ML-r2SCAN+rVV10 predicts that Cd3In3Ni2 (I4/m) has a bulk modulus of 78 GPa.
ML-HSE06 hybrid DFT gives MnGeF6 (P2_13) an estimated electronic band gap of 5.16 eV.